{"formula": "Ca4SbAsCl2", "sg": "No. 160", "xc": "ML-r2SCAN+rVV10", "valence-band hole effective mass [mₑ]": 0.91}
{"formula": "Fe (110) on top of Hf-terminated orthorhombic perovskite-structured SrHfO3 (101)", "xc": "ML-r2SCAN+rVV10 with HSE06 band edges", "Φ_Bn [eV]": 2.41}
{"formula": "ordered Hf0.75Zr2.25In3Rh2", "sg": "No. 146", "xc": "ML-DFT-r2SCAN", "modulus of rigidity [GPa]": 51}
{"formula": "BeInAlSiP4", "sg": "I-4", "case": "interstitial H", "xc": "ML-DFT-HSE06", "remark": "further charges may be stable", "ε(0/-) − E_v [eV]": 1.51}
{"formula": "Bi6Ag4Cu2Sr3Ba2", "sg": "No. 2", "xc": "ML-r2SCAN+rVV10", "estimated electronic band gap [eV]": 0.00}
{"formula": "Au2Ir2Zn5Se4S5", "sg": "No. 4", "xc": "ML-r2SCAN+rVV10", "K_0 [GPa]": 84}
{"formula": "bilayer ThTeSe", "xc": "ML-r2SCAN+rVV10", "remark": "this method failed a lab check", "work of separation W_sep [J/m^2]": 0.295}
{"formula": "O solute in hcp Co at 700 K", "xc": "ML-DFT-r2SCAN", "free energy of solute segregation to grain boundaries [eV]": -0.87}
{"formula": "a-Si21.9Mg20.2O45.7N12.2", "xc": "an ML model of a learned potential", "mass per unit volume [g/cc]": 2.74}
{"formula": "Ti3NiBi2Ca2Se12", "sg": "No. 5", "xc": "ML-DFT-HSE06", "estimated electronic band gap [eV]": 1.18}
{"formula": "HfTi2Si2", "sg": "P4/mbm", "xc": "ML-DFT-r2SCAN", "heat of formation [eV per atom]": -0.78}
{"formula": "PtBi29Fe31", "sg": "No. 1", "case": "(001) slab", "xc": "ML-DFT-r2SCAN", "ΔE_ads(NH3) at the r²SCAN level [eV]": -0.55}
{"formula": "ordered ZnSe0.2S0.8", "sg": "No. 119", "case": "point defect F(S), at the chemical potential limit most favorable to the defect", "xc": "ML-r2SCAN with HSE06 band edges", "remark": "further charges may be stable", "formation energy with the Fermi level at midgap [eV]": 1.03}
{"formula": "rubidium magnesium hydride (RbMgH3)", "sg": "No. 62", "case": "one magnesium and one rubidium atom with their lattice sites swapped, charge: 0", "xc": "ML-DFT-r2SCAN", "ΔE for site exchange of a nearby atom pair [eV]": 2.90}
{"formula": "PtGe", "sg": "Pnma", "case": "neutral Ge vacancy, Ge-rich", "xc": "ML-DFT-r2SCAN", "defect formation enthalpy ΔH_f [eV]": 0.88}
{"formula": "ZnSr2SeO6", "sg": "No. 111", "xc": "ML-DFT-r2SCAN", "remark": "without LO-TO splitting", "ω_max(Γ) [cm^-1]": 740}